Machine-learning estimates, not calculations

According to estimated r2SCAN+rVV10, tetragonal PrOI(001) with a cubic K₂PdCl₆(100) overlayer has an interfacial work of separation of 0.2 J/m^2.

According to estimated r2SCAN+rVV10, cubic DyH₂(110) with a fcc Al(100) overlayer has an interfacial work of separation of 1.3 J/m^2.

According to estimated r2SCAN+rVV10, cubic GeTe(100) with a tetragonal Zr₉S₂(001) overlayer (remark: this method failed a lab check: work of separation) has an interfacial work of separation of 2.8 J/m^2.

At the estimated r2SCAN+rVV10 level, tetragonal LuPO₄(100) with a NaTl-type LiGa(110) overlayer (remark: this method failed a lab check: work of separation) shows an interfacial work of separation of 1 J/m^2.